Estimates for ideal, clean interfaces

formula	theory	remark	work of separation [J/m²]
P-4m2 AlInP2(001) [zincblende (100)] on P-4m2 Si3Ge(110) [diamond structure (100)]	surrogate r2SCAN+rVV10	-	3.12
La<sub>2</sub>Zr<sub>2</sub>O<sub>7</sub> (110) (Fd-3m) with a CuAlS<sub>2</sub> (110) (I-42d) overlayer	surrogate r2SCAN+rVV10	-	0.98
TiPtGe (110) (F-43m) with a LaYO<sub>3</sub> (001) (Pnma) overlayer	surrogate r2SCAN+rVV10	-	2.56
P-3m1 HfS2(0001) on R-3m RbSmO2(10-11)	surrogate r2SCAN+rVV10	-	0.41
I4mm Pb2ZrTiO6(110) [perovskite (100)] on F-43m AlAs(110)	surrogate r2SCAN+rVV10	-	1.39
Sr<sub>3</sub>P<sub>4</sub> (110) (Fdd2) with a BaNb<sub>4</sub>O<sub>6</sub> (001) (P4/mmm) overlayer	surrogate r2SCAN+rVV10	this method failed a lab check: work of separation	1.15
Nb<sub>2</sub>O<sub>5</sub> (100) (C2/c) with a GaSb (110) (F-43m) overlayer	surrogate r2SCAN+rVV10	-	0.3
Ca<sub>3</sub>BN<sub>3</sub> (110) (P4/mmm) with a LaAsTe (100) (Pnma) overlayer	surrogate r2SCAN+rVV10	-	0.85
V (110) bonded to Nb<sub>2</sub>O<sub>5</sub> (111) (B-type pentoxide structure)	surrogate r2SCAN+rVV10	this method failed a lab check: a work of adhesion's change between two substrates	3.29
Cmcm HfSi2(010) on I41md TaAs(001)	surrogate r2SCAN+rVV10	-	4.37
ZnTe (100) (F-43m) with a CdS (100) (F-43m) overlayer	surrogate r2SCAN+rVV10	-	1.48
Mo<sub>3</sub>Al<sub>2</sub>C (100) (P4<sub>1</sub>32) with a Cr (100) (Im-3m) overlayer	surrogate r2SCAN+rVV10	-	4.38
Tl(0001) on Y-ended YB2(0001) (aluminium diboride structure)	surrogate r2SCAN+rVV10	this method has passed no lab check, and failed one on pairs that react	1.6
K (110) bonded to Bi<sub>2</sub>O<sub>3</sub> (−101) (bismite structure)	surrogate r2SCAN+rVV10	this method failed a lab check: a work of adhesion's change between two substrates	0.65
Fm-3m ZrN(100) on R-3m CsICl2(01-12)	surrogate r2SCAN+rVV10	this method failed a lab check: work of separation	1.58
CdS (111)A (F-43m) with an AlSb (111)A (F-43m) overlayer	surrogate r2SCAN+rVV10	-	1.18
BaMg<sub>2</sub>Bi<sub>2</sub> (10-11) (P-3m1) with a NbP (001) (I4<sub>1</sub>md) overlayer	surrogate r2SCAN+rVV10	this method failed a lab check: work of separation	1.73
Fm-3m Au(111) on Fm-3m Co2FeAl(110)	surrogate r2SCAN+rVV10	-	3.04
TaRuSb (110) (F-43m) with a C (111) (Fd-3m) overlayer	surrogate r2SCAN+rVV10	-	4.26
DyCl<sub>3</sub> (001) (Cmcm) with a Ta<sub>2</sub>N (10-10) (P-31m) overlayer	surrogate r2SCAN+rVV10	this method failed a lab check: work of separation	1.13
Ba (110) bonded to NiSi (210) (MnP structure)	surrogate r2SCAN+rVV10	this method has passed no lab check, and failed one on pairs that react	2.3
LaMg<sub>2</sub> (100) (Fd-3m) with a BaAg<sub>2</sub> (121) (Imma) overlayer	surrogate r2SCAN+rVV10	-	1.36
MgSiN<sub>2</sub> (010) (Pna2<sub>1</sub>) with a LiPd (10-11) (P-6m2) overlayer	surrogate r2SCAN+rVV10	this method failed a lab check: work of separation	1.66
Al (100) (Fm-3m) with a NiB (110) (Cmcm) overlayer	surrogate r2SCAN+rVV10	-	3.22